# Machine-learning estimates for known or invented materials (not calculations)

We ran ML-r²SCAN on SeNiAl4 in Pmma, orthorhombic and found that its mean interband ε2 from 800 to 2500 nm is 27.6.
When ThMnS3 in Pnma, orthorhombic is calculated with ML-HSE, the estimated least direct gap is 2.15 eV.
We ran ML-r²SCAN+rVV10 on Ba2Cu3SbAt7 in P-3m1, trigonal and found that its distance to the next valence band of its spin is 0.170 eV.
When Ti2AgSn in P4/mmm, tetragonal is calculated with ML-r²SCAN, the resistivity times mean free path is 27.8 ×10⁻¹⁶ Ω m².
We ran ML-r²SCAN on Y5Ga3Sn3Rh in Immm and found that its absorption of a small sphere in water (700 to 1350 nm) is 5.64 μm²/μm³.
We ran ML-r²SCAN on CrTa2Se4 in P-43m and found that its magnetisation is 0.265 T.
We ran ML-r²SCAN on Ca2Pt2Ga in C2/c, monoclinic and found that its least unscreened plasma energy over polarisations is 2.02 eV.
We ran ML-r²SCAN on LuRu in Pm-3m, cubic and found that its elastic constant (C12) is 86 GPa.
When Er3Al5HfO14 in P321, trigonal is calculated with ML-r²SCAN shifted to the HSE06 gap, the onset of direct absorption at 10 per μm is 7.25 eV.
We ran ML-r²SCAN on CoNiSn2 in P4/mmm, tetragonal and found that its elastic constant (C44) is 51.3 GPa.
When Rb2MgP2S6 in Pnnm, orthorhombic is calculated with ML-r²SCAN+rVV10 shifted to the HSE06 gap, the estimated onset above band gap is 0.295 eV.
We ran ML-r²SCAN+rVV10 on C10H10Cl6I2O2U in P-1 and found that its elastic constant (C13) is 7 GPa.